Properties predicted by machine learning for real and hypothetical materials (not simulated directly).

formula, space group, method, remark, result
monolayer GaS on Ta(110), -, ML-r²SCAN+rVV10, -, rigid work of separation 5.0 J/m2
IrO₂(110) contact to 1L-h-BN, -, ML-r²SCAN+rVV10, -, rigid work of separation 0.7 J/m2
I-42d CuInS₂(110) deposited on Pm-3m SrMg(110), -, ML-r²SCAN+rVV10, this method failed a lab check, work of separation 1.9 J/m2
amorphous 58.7Al₂O₃·25.4BaO·15.9SiO₂, -, ML-r2SCAN, a learned potential made the glass, ε(0) 9
Ta₃S₄, "P-3m1, trigonal", ML-r²SCAN+rVV10, -, estimated energy gap 0.0 eV
Zn₃As₂O₆ (zinc orthoarsenite), "Pbam, orthorhombic", ML-r2SCAN, -, estimated energy gap 4.0 eV
Er₃Al₄IrRh₄C, "P4/mmm, tetragonal", ML-r2SCAN, -, plasma frequency ω_p 3.5 eV
Ga(010) on B-ended Ta2B(001) (CuAl2 structure), -, ML-r²SCAN+rVV10, this method failed a lab check, work of separation 2.8 J/m2
GaN(0001) contacted by LaPd₃, -, ML-r2SCAN, -, interfacial energy 1.2 J/m2
"amorphous SiO₂/HfO₂ with a mixed-oxide dipole layer (50% Pm, 50% Nb, 10.9×10¹⁴ cations/cm²)", -, ML-r2SCAN, a learned potential made the glass; this method failed a lab check; the HfO2 is largely crystalline, threshold voltage shift ΔV_th -0.29 V
P6₃/mmc La(0001)/F-43m ScPtSb(110), -, ML-r²SCAN+rVV10 with HSE06 band edges, this method failed a lab check, n-type SBH 0.8 eV
Hf₂B₃N (20-21) surface, "P6/mmm, hexagonal", ML-r2SCAN, -, surface energy γ 2.5 J/m2